Formula, Symmetry, Theory, Remark, Result
Tl6Ga3IrPd11, P-4c2, ML-r²SCAN, -, DOS(E_F) 0.35 per eV per atom
Li2Tl2ThSb4, C2/m, ML-r2SCAN with spin–orbit coupling, -, spin-splitting coefficient α for conduction electrons 0.000 eV Å
Mn5Al7CuSi3Ir2, R-3m, ML-r²SCAN, -, longitudinal acoustic velocity 6.0 km s⁻¹
NiAl(110) on MgF2(100) (rutile structure), -, ML-r2SCAN+rVV10, this method failed a lab check, "min(W_sep, 2γ_metal) 0.32 J/m2"